Formula & Theory & Remark & Result \\
\hline
amorphous W65La20Mn15 oxynitride with 34% N & ML-r2SCAN meta-GGA & a learned potential made the glass & static dielectric constant 17 \\
tetragonal MgF$_{2}$(100)/zinc-blende AlSb(110) & ML-r2SCAN+rVV10 with HSE06 band edges & - & valence band offset E$_{v}$(film) − E$_{v}$(substrate) -6.9 eV \\